# Values estimated by a neural network for materials that may not exist (not calculations)

compound; symmetry; method; DOS-weighted average phonon frequency ω_av [1/cm]
Al3BC3; P-3c1; ML-r²SCAN; 544
ZnN2O6; C2/c; ML-r²SCAN; 562